1. Sr₄HfThAl₄O₁₄ (P1, #1): ML-r²SCAN+U and HSE06 total (electronic + ionic) dielectric constant 20.1
2. cobalt metaborate (Cc, #9): ML-DFT-r2SCAN αV/3 at 300 K 5.2 10⁻⁶/K
3. Ni3B on CdS(0001): ML-DFT-r2SCAN interfacial energy per unit area (γ_int) 1.22 J/m^2
4. La₈BiTe₃Li₃ (R3̄m, #166): ML-DFT-r2SCAN Drude plasma energy ħΩ_p 1.85 eV
5. Sr2Si (Fm-3m), Sr migration by the vacancy mechanism, charge: 2, path: the easiest: ML-r²SCAN on a learned potential's paths activation barrier for hopping 0.51 eV
6. C4H11BBrF4N (P21/m), (010) surface: ML-r²SCAN+rVV10 specific surface energy 0.13 J/m^2
7. interface of Ga₀.₂₅In₀.₇₅P with AlP₀.₅₆₂₅As₀.₄₃₇₅ on AlAs₀.₄₃₇₅P₀.₅₆₂₅(001): ML-HSE06+SOC (remark: this method failed a lab check) valence band offset Ev(In₀.₇₅Ga₀.₂₅P) − Ev(AlAs₀.₄₃₇₅P₀.₅₆₂₅) 0.51 eV
8. SrYAuSe3 (Cmcm): ML-r²SCAN+rVV10 shear modulus 21.9 GPa
9. 1L-ZrS₃ supported on Mo(110): ML-r²SCAN+rVV10 with HSE06 band edges (remark: this method failed a lab check) Ec − EF at the interface -0.04 eV
10. Cs9K6Bi10I18Br27 (P-1): ML-DFT-HSE06 estimated electronic band gap 3.03 eV
11. Rb₂KCaCl₅ (Cmc2₁, #36): ML-r²SCAN+rVV10 hole mass 8.2 m₀
12. amorphous Ti76Li24 oxide: ML-r²SCAN with HSE06's shift (remark: a learned potential made the glass; this method failed a lab check) estimated Tauc gap 4.10 eV
13. AgTe₂(100) (Pa3̄, #205): an ML model of the study of adsorption in HSE06+D4 (starting from r²SCAN's structures) E_ads of CO (HSE06+D4) -0.25 eV
14. LiNb₈O₁₄ (Pbam, #55): ML-r²SCAN+U estimated electronic band gap 0.10 eV
15. a-Ga₀.₅₁Nb₀.₂₄Al₀.₂Zr₀.₀₅O₁.₇₇: ML-DFT-r2SCAN (remark: a learned potential made the glass) total dielectric constant (electronic + ionic) 13.3
16. AgV₂AsO₈ (P3̄m1, #164), for T = 300 K: ML-r²SCAN+U isotopically pure lattice thermal conductivity 1.53 W m-1 K-1
17. a-Si₀.₁₃Sb₀.₁₁Te₀.₆₈Se₀.₀₈: ML-r²SCAN with HSE06's shift (remark: a learned potential made the glass; this method failed a lab check) estimated Tauc gap 0.77 eV
18. Ag₂ZnSiSe₄ (I4̄2m, #121), Si_Zn center: ML-r²SCAN with HSE06 band edges (remark: further charges may be stable) (0/-1) charge transition level above the VBM 1.54 eV
19. La₅V₄Sb₅PtSe₅ (P4mm, #99): ML-r²SCAN+rVV10 formation energy per atom -1.34 eV atom⁻¹
20. RhIrS₃ (R3̄, #148): ML-r²SCAN+rVV10 bulk modulus B0 172 GPa
21. amorphous SiO2/HfO2 with an oxide layer of 50% Ta and 50% Mg, at 3.6×10¹⁴ cations/cm²: ML-DFT-r2SCAN (remark: a learned potential made the glass; this method failed a lab check; the HfO2 is largely crystalline) shift in threshold voltage -0.176 V
22. MgCaS₂ (I4₁/amd, #141), for T = 300 K: ML-DFT-r2SCAN isotopically pure lattice thermal conductivity 6.8 W m-1 K-1
23. Cs₂Pt(H₂O₂)(CN)₄ (C2/c, #15): ML-DFT-r2SCAN bulk modulus B0 15.9 GPa
24. Zn on AlN(000-1): ML-r²SCAN with HSE06 band edges (remark: this method failed a lab check) Ec − EF at the interface 3.04 eV